In0.9375Ga0.0625As/InP0.625Sb0.375 on AlSb(001); ML-HSE06 with spin–orbit coupling (remark: this method failed a lab check); hole barrier from the first layer into the second -0.12 eV
interface of In0.25Ga0.75As0.125P0.875 with In0.125Al0.6875Ga0.1875As0.875P0.125, (110) orientation, at the in-plane lattice constant of In0.1875Ga0.8125As; ML-HSE06 with spin–orbit coupling (remark: this method failed a lab check); hole barrier from the first layer into the second 0.11 eV
interface of InAlP (In content 75%) with In0.375Al0.5Ga0.125P, (001) orientation, at the in-plane lattice constant of GaAs; ML-HSE06 with spin–orbit coupling (remark: this method failed a lab check); hole barrier from the first layer into the second 0.21 eV
interface of In0.3125Al0.6875As0.9375P0.0625 with In0.125Al0.375Ga0.5As, (001) orientation, at the in-plane lattice constant of InAs0.25P0.75; ML-HSE06 with spin–orbit coupling (remark: this method failed a lab check); hole barrier from the first layer into the second -0.25 eV
interface of Cd0.4375Mg0.5625S0.5Se0.5 with Hg0.0625Mg0.9375S0.6875Te0.3125, (001) orientation, at the in-plane lattice constant of AlSb; ML-HSE06 with spin–orbit coupling (remark: this method failed a lab check); hole barrier from the first layer into the second -0.48 eV
interface of ZnCdSe (Zn content 37.5%) with InAsP (P content 37.5%), (001) orientation, at the in-plane lattice constant of InP; ML-HSE06 with spin–orbit coupling (remark: this method failed a lab check); hole barrier from the first layer into the second -0.73 eV
ZnO/In0.0625Al0.1875Ga0.75N on In0.125Ga0.875N(0001); ML-HSE06 with spin–orbit coupling (remark: this method failed a lab check); hole barrier from the first layer into the second 0.11 eV
MgS/Al0.125Ga0.875As0.25P0.75 on GaAs(001); ML-HSE06 with spin–orbit coupling (remark: this method failed a lab check); hole barrier from the first layer into the second -2.22 eV
interface of InGaAs (In content 87.5%) with Al0.875Ga0.125P0.5625Sb0.4375, (001) orientation, at the in-plane lattice constant of GaP0.3125Sb0.6875; ML-HSE06 with spin–orbit coupling (remark: this method failed a lab check); hole barrier from the first layer into the second 0.14 eV
interface of In0.0625Ga0.9375As0.625Sb0.375 with GaAs, (001) orientation, at the in-plane lattice constant of ZnSe0.0625Te0.9375; ML-HSE06 with spin–orbit coupling (remark: this method failed a lab check); hole barrier from the first layer into the second 0.14 eV
interface of Al0.1875Ga0.8125As0.5625Sb0.4375 with AlAsP (P content 18.75%), (110) orientation, at the in-plane lattice constant of GaAs; ML-HSE06 with spin–orbit coupling (remark: this method failed a lab check); hole barrier from the first layer into the second 1.21 eV
Ge/Si0.46875Ge0.53125 on AlP(001); ML-HSE06 with spin–orbit coupling (remark: this method failed a lab check); hole barrier from the first layer into the second 0.51 eV